Hg₂N₃ (space group C2/m, #12) (temperature: 300 K) was studied in ML-DFT (r2SCAN), where its lattice thermal conductivity without isotope scattering equals 1.9 W/(m·K).
Ba₂AgZnN (space group Pmm2, #25) was studied in ML-hybrid DFT (HSE06), where its predicted VBM–CBM gap equals 0.0 eV.
Within ML-hybrid DFT (HSE06), O vacancy in SO3 (space group R-3c) (remark: further charges may be stable) is found to have a charge-state transition level (1+/0) referenced to the VBM of 1.9 eV.
Within ML-hybrid DFT (HSE06), a (101)-oriented RbLiO₂ surface (space group C2/m, #12) (from the bulk band edges) is found to have a VBM depth below vacuum of 3.8 eV.
Within ML-DFT (r2SCAN), TlBe2(YO3)F2 (space group R32) is found to have a valence-band hole effective mass of 1.9 m0.
Within ML-DFT (r2SCAN), MoMg on top of HfO₂ (remark: a learned potential made the glass; this method failed a lab check) is found to have an EWF of 3.3 eV.
Within ML-hybrid DFT (HSE06), a Rh-on-Ge substitution in Na₄GeO₄ (space group P-1, #2) (remark: further charges may be stable) is found to have a charge-state transition level (1+/0) referenced to the VBM of 1.6 eV.
a (310)-oriented MnAg₃ surface (space group Pm-3m, #221) was studied in ML-DFT (r2SCAN), where its work function Φ equals 4.2 eV.
Ir2Si3 (space group P21/c) was studied in ML-DFT (r2SCAN), where its predicted VBM–CBM gap equals 0.0 eV.
Within ML-r2SCAN+rVV10, the Hf-terminated HfB₂(0001)/Co(0001) interface (remark: this method failed a lab check) is found to have a work of interfacial separation per unit area of 5.0 J/m2.
HfScInFe₄Ag (space group P-4m2, #115) was studied in ML-DFT (r2SCAN), where its formation energy from the elements equals 0.0 eV atom⁻¹.
Within ML-r2SCAN+rVV10, Zr2Ta4CrO17 (space group P-1) is found to have a formation energy from the elements of -3.0 eV atom⁻¹.
the In₀.₄₃₇₅Ga₀.₅₆₂₅As₀.₀₆₂₅P₀.₉₃₇₅/Al₀.₁₂₅Ga₀.₈₇₅As₀.₆₈₇₅Sb₀.₃₁₂₅ heterojunction on GaAs(001) was studied in ML-HSE06 with spin–orbit coupling (remark: this method failed a lab check), where its ΔE_v (In₀.₄₃₇₅Ga₀.₅₆₂₅As₀.₀₆₂₅P₀.₉₃₇₅ relative to Al₀.₁₂₅Ga₀.₈₇₅As₀.₆₈₇₅Sb₀.₃₁₂₅) equals -0.8 eV.
amorphous ZrO₁.₂₂N₀.₅₂ was studied in ML-r2SCAN with HSE06's shift (remark: a learned potential made the glass; this method failed a lab check), where its predicted Tauc band gap equals 3.3 eV.
GdBr₂F (space group I4/m, #87) was studied in ML-r2SCAN+rVV10, where its shear modulus of elasticity equals 16 GPa.
a (103)-oriented CuZn₂AlS₄ surface (space group I-4, #82) was studied in ML-DFT (r2SCAN), where its surface energy σ equals 0.8 J/m2.
Within ML-r2SCAN+rVV10, a Cs₂HgO₂(101) (I4/mmm)/B₆As(01-12) (R-3m) stack (remark: this method failed a lab check) is found to have an interface separation energy of 0.8 J/m2.
Mg₁₁V₅O₁₆ (space group Pm, #6) was studied in ML-r2SCAN+U (remark: without LO-TO splitting), where its ω_max(Γ) equals 630 1/cm.
Within ML-DFT (r2SCAN), AgCrHfS₄ (space group P2, #3) is found to have a static relative permittivity of 20.
Within ML-r2SCAN+rVV10, (NS₂)(AsF₆) (space group C2/m, #12) is found to have a bulk modulus B_0 of 17 GPa.
Ta₃Zr on top of Al₂O₃ was studied in ML-DFT (r2SCAN) (remark: a learned potential made the glass), where its unrelaxed W_sep equals 3.3 J/m2.
Within ML-DFT (r2SCAN), LaHfTiCoRu₂ (space group Pmmm, #47) is found to have a predicted VBM–CBM gap of 0.0 eV.
ErScTa₂C₄ (space group R3m, #160) was studied in ML-DFT (r2SCAN), where its shear modulus of elasticity equals 165 GPa.
Within ML-r2SCAN+rVV10 with HSE06 band edges, Rh₂O₃(100) (Pbcn) covered by Ni(100) (Fm-3m) (remark: this method failed a lab check) is found to have an E_c − E_F at the interface of 1.0 eV.